Neural-network predictions for possibly hypothetical materials (not calculations):

Crystal, Symmetry, Functional, Predicted E_gap [eV]
YSnTe, I4/mmm, ML-DFT-HSE06, 0.00
C6Li8FeN4O3, P-1, ML-DFT-HSE06, 3.91
Co4Pd2Pt2S7O7, Fd-3m, ML-DFT-HSE06, 0.36
Mg2Pb2O4(O2), #51, ML-DD-RSH-CAM with spin-orbit coupling, 2.62
Sr7CdIn16Te16Se16, P2, ML-HSEsol, 1.79
Sr2Mo2O5, Cmcm, ML-DFT-HSE06, 1.58
LaScTl2Te2S2, #31, ML-DFT-HSE06, 1.35
Cs2RbCa2V3F14, #84, ML-DFT-HSE06, 2.65
Sr3Ta2Tl2PbO13, #139, ML-DFT-HSE06, 2.25
MgCuOsO6, P312, ML-DFT-HSE06, 0.93
C11H7ClN4O, #2, ML-DFT-HSE06, 3.37
TlIn16Te7S16, #25, ML-HSEsol, 1.01
Ga2SSe2, P3121, ML-G0W0 with spin-orbit coupling, 2.85
Na2Cr2TiS6, #12, an ML model of an optimally tuned hybrid with spin-orbit coupling, 2.01
Cs20BiAs3S16F8, #38, ML-DD-r2SCANH with spin-orbit coupling, 3.85
Na4Li2Mn3Co3O12, #10, ML-DFT-HSE06, 2.75
Ca2LaInSe5, P-1, ML-DFT-HSE06, 2.19
CoGe2F6, #15, ML-DFT-HSE06, 4.82
H33C24N23, P21/c, ML-DD-RSH-CAM with spin-orbit coupling, 6.77
Nb2Pd8Si, #12, ML-DFT-HSE06, 0.00
mercury amide chloride (Hg(NH2)Cl), #51, ML-DFT-HSE06, 3.69
LiCrCu5S7, #148, ML-DFT-HSE06, 0.00
BeSi2Sb2, #141, ML-DFT-HSE06, 0.60
Zn3AlInO6, R3m, ML-DFT-HSE06, 3.04
NaLiMnCl4, #74, ML-DFT-HSE06, 5.36
Tl2Hg32Se15S31, #6, ML-DFT-HSE06, 1.10
CsLiB2C14, #10, ML-DFT-HSE06, 0.00
GaSb3O6, #4, ML-DFT-HSE06, 3.65
SrMg3Cu2O6, Cm, ML-DFT-HSE06, 3.29
Ca2AsSb, #19, ML-DFT-HSE06, 0.86
VAuRuAl, #216, ML-GW (G0W0 from HSE06), 0.23
LaSI, R-3m, ML-DFT-HSE06, 3.50